Predictions of a model fitted to DFT for materials that may not exist (not simulated directly).

ML-r²SCAN run on Rh-Ga compound RhGa₃ in #136, V_Rh× center, Rh-rich finished: change in total magnetic moment = 0.0 Bohr magnetons
ML-r²SCAN run on MgAl2S4 in P21/m, neutral S vacancy, S-rich finished: change in total magnetic moment = 0.0 Bohr magnetons